Surrogate-model predictions

At the ML-estimated HSE06 hybrid DFT level, the complex formed by a N atom occupying an O lattice site and Ni at an interstitial site in sapphire (Al2O3) shows a pair binding energy (energy released on pairing) for N_{O}³⁺ + Ni_{i}²⁺ ⇌ (N_{O}-Ni_{i})⁵⁺ of -1.61 eV.